At the ML-r2SCAN level, amorphous Hf46Sn28W26 oxide (remark: a learned potential made the glass) shows a DC dielectric constant of 14.7.